Estimated by a model fitted to DFT

Task: estimate the ML-HSE06 result for Ta on the Hf site beside Fe replacing a Hf atom in Hf0.5Zr0.5O2 in hafnia's polar orthorhombic form, with Hf and Zr in alternate (001) planes (remark: shallow levels aren't counted).
Answer: +2/+1 thermodynamic level below the CBM 4.97 eV

Q: What does ML-HSE06 give for a complex of the Fe_In substitutional defect and the F_P substitutional defect at nearest-neighbour separation in zinc-blende InP [F-43m] (remark: shallow levels aren't counted)?
A: The transition level below conduction band (+1/-1) is 0.05 eV.

Task: estimate the ML-estimated HSE06 result for one Ge atom in place of a host Y atom as a nearest neighbour of the S-on-O substitution in bixbyite Y2O3 (remark: shallow levels aren't counted).
Answer: transition level below conduction band (+1/-1) 1.86 eV

Task: estimate the estimated HSE06 result for substitutional Ca on the Ga site immediately neighbouring the Si-on-Ga substitution in beta-Ga2O3 (remark: shallow levels aren't counted).
Answer: distance of the +1/0 level below the conduction band 3.65 eV

Q: What does surrogate HSE06 give for the nearest-neighbour configuration of Ag substituting for Ga and a single Cd atom replacing Ga in wurtzite GaN [P63mc] (remark: shallow levels aren't counted)?
A: The ε(-1/-2) measured down from the conduction band edge is 1.86 eV.

Task: estimate the estimated HSE06 result for the C_N substitutional defect with the Sc-on-B substitution as its nearest neighbour in h-BN (remark: shallow levels aren't counted).
Answer: energy of the 0/-1 transition below the conduction band bottom 2.96 eV

Q: What does ML-predicted HSE06 give for the C_Si-Na_C pair in 3C-SiC [F-43m] (remark: shallow levels aren't counted)?
A: The CBM-referenced depth of ε(+1/0) is 1.11 eV.

Q: What does ML-estimated HSE06 give for Sn on Zr's site next to interstitial Ni in baddeleyite (ZrO2) (remark: shallow levels aren't counted)?
A: The +2/+1 transition level relative to the CBM (downward) is 3.01 eV.